Estimated by a model fitted to DFT

ML-r2SCAN+rVV10 run on film of α2-Ti₃Al(101̄0) on orthorhombic Cu₂GeTe₃(010) finished: work of interfacial separation = 2.3 J m-2
ML-r2SCAN+rVV10 run on film of cubic PtAl(100) on orthorhombic GeAsSe(001) (remark: this method failed a lab check: work of separation) finished: work of interfacial separation = 0.91 J m-2
ML-r2SCAN+rVV10 run on film of face-centered cubic Ag(111) on tetragonal PrOI(001) (remark: this method failed a lab check: work of separation) finished: work of interfacial separation = 0.33 J m-2
ML-r2SCAN+rVV10 run on film of tetragonal NbAs(101) on orthorhombic TcP₃(100) (remark: this method failed a lab check: work of separation) finished: work of interfacial separation = 2.24 J m-2
ML-r2SCAN+rVV10 run on film of TiSi₂(001) (Fddd) on β-MoTe₂(001) finished: work of interfacial separation = 0.87 J m-2
ML-r2SCAN+rVV10 run on film of cubic PdCu₃(110) on tetragonal MnIr(110) finished: work of interfacial separation = 3.73 J m-2
ML-r2SCAN+rVV10 run on film of bcc Nb(100) on cubic CoSi₂(111) finished: work of interfacial separation = 4.41 J m-2
ML-r2SCAN+rVV10 run on film of hexagonal Mg(101̄0) on cubic Laves phase HfMo₂(110) finished: work of interfacial separation = 2.71 J m-2
ML-r2SCAN+rVV10 run on film of tetragonal Sn(110) on hexagonal Pr(0001) finished: work of interfacial separation = 2.26 J m-2
ML-r2SCAN+rVV10 run on V(110)/Nb₂C(011̄1) interface (remark: this method has passed no lab check, and failed one on pairs that react) finished: work of separation (WoS) = 4.67 J m-2
ML-r2SCAN+rVV10 run on film of hexagonal WS₂(0001) on cubic InAs(110) finished: work of interfacial separation = 0.26 J m-2
ML-r2SCAN+rVV10 run on film of λ-LaBO₃(101) on HfO₂(001) (Pbca) finished: work of interfacial separation = 1.25 J m-2
ML-r2SCAN+rVV10 run on Pm-3n Mo3Ga(110) on Pnma ThS2(011) (remark: this method failed a lab check: work of separation) finished: work of interfacial separation = 2.51 J m-2
ML-r2SCAN+rVV10 run on P-6m2 TaN(10-10) on Pm-3m KMgF3(100) (remark: this method failed a lab check: work of separation) finished: work of interfacial separation = 1.11 J m-2
ML-r2SCAN+rVV10 run on P-3m1 Er2O2Se(01-11) on Pbcn MgNb2O6(100) finished: work of interfacial separation = 0.86 J m-2
ML-r2SCAN+rVV10 run on Fddd TiSi2(111) on Pa-3 PdSb2(111) finished: work of interfacial separation = 2.37 J m-2
ML-r2SCAN+rVV10 run on film of cubic InAs(100) on cubic TiCoSb(110) finished: work of interfacial separation = 2.11 J m-2
ML-r2SCAN+rVV10 run on film of orthorhombic BaAg₂(112) on cubic ZrO₂(111) (remark: this method failed a lab check: work of separation) finished: work of interfacial separation = 1 J m-2
ML-r2SCAN+rVV10 run on film of β′-NbRu(101) on trigonal Ho₂O₂Se(0001) (remark: this method failed a lab check: work of separation) finished: work of interfacial separation = 2.16 J m-2
ML-r2SCAN+rVV10 run on Fm-3m Th(100) on P-3m1 Hf2N2S(01-11) (remark: this method failed a lab check: work of separation) finished: work of interfacial separation = 1.94 J m-2
ML-r2SCAN+rVV10 run on film of cubic CoAl(110) on rhombohedral KErTe₂(101̄4) (remark: this method failed a lab check: work of separation) finished: work of interfacial separation = 1.12 J m-2
ML-r2SCAN+rVV10 run on Pb(111)/WB(112) interface (remark: this method has passed no lab check, and failed one on pairs that react) finished: work of separation (WoS) = 1.55 J m-2
ML-r2SCAN+rVV10 run on film of cubic GeTe(100) on cubic AlSb(110) finished: work of interfacial separation = 0.67 J m-2
ML-r2SCAN+rVV10 run on C2/c BiVO4(010) on P63mc AlN(10-10) finished: work of interfacial separation = 2.1 J m-2
ML-r2SCAN+rVV10 run on film of hexagonal CdS(0001)A on trigonal CaMg₂Sb₂(0001) finished: work of interfacial separation = 0.81 J m-2
ML-r2SCAN+rVV10 run on P4/mbm Nb3B2(100) on Cmce KO(010) (remark: this method failed a lab check: work of separation) finished: work of interfacial separation = 4.68 J m-2
ML-r2SCAN+rVV10 run on Fe(110)/corundum-structured In₂O₃(112̄0) interface (remark: this method failed a lab check: a work of adhesion's change between two substrates) finished: work of separation (WoS) = 2.47 J m-2
ML-r2SCAN+rVV10 run on P-3m1 SiTe2(10-10) on P63/mmc V2AlC(10-10) finished: work of interfacial separation = 1.43 J m-2
ML-r2SCAN+rVV10 run on P-3m1 Tm2O2S(0001) on Fdd2 PtF4(110) finished: work of interfacial separation = 1.14 J m-2
ML-r2SCAN+rVV10 run on film of C49 ZrSi₂(021) on orthorhombic ZrGe₂(010) finished: work of interfacial separation = 2.35 J m-2
ML-r2SCAN+rVV10 run on film of hexagonal Ti₂InN(0001) on hexagonal SrAg₅(0001) finished: work of interfacial separation = 3.05 J m-2
ML-r2SCAN+rVV10 run on film of cubic Laves phase HfMo₂(111) on orthorhombic Cu₂GeTe₃(121) finished: work of interfacial separation = 3.73 J m-2